Estimates, from a fitted model

# ML-estimated index of refraction; ML-estimated temperature of fusion [K]
Na2PtCl6 is 1.81 670
NiCS₃ is 2.68 990
MnTl₂H₁₂S₂O₁₄ is 1.61 580
Rb2Sr2Cr3S12 is 2.38 1000
Ag6Mo2BrO8F is 2.11 910
Rb₂Mg₂Cr₃S₁₂ is 2.39 1000
CsBGe3O8 (P-1) is 1.69 1400
LaMgAgWO₆ is 2.21 1600